Surrogate-model predictions

## P63/mmc Pt2Si3(0001) on Pnma CoB(001)
ML-r2SCAN+rVV10 results
interface separation energy: 3.5 J/m^2

## Pm-3m Ti3AlN(110) on Fm-3m CaS(100)
ML-r2SCAN+rVV10 results
remark: this method failed a lab check: work of separation
interface separation energy: 1.8 J/m^2